Machine-learning estimates:

According to ML-r²SCAN+rVV10 with HSE06 band edges, Bi2Te3(0001) (R-3m)/Ge(110) (Fd-3m) has a valence band offset Ev(Bi2Te3) − Ev(Ge) of -0.80 eV.
According to ML-HSE06, nitrogen incorporated on the oxygen sublattice in CsTa3O6(SeO3)2 in P-3m1 (remark: further charges may be stable) has a (0/−) thermodynamic transition level above the valence band edge of 1.71 eV.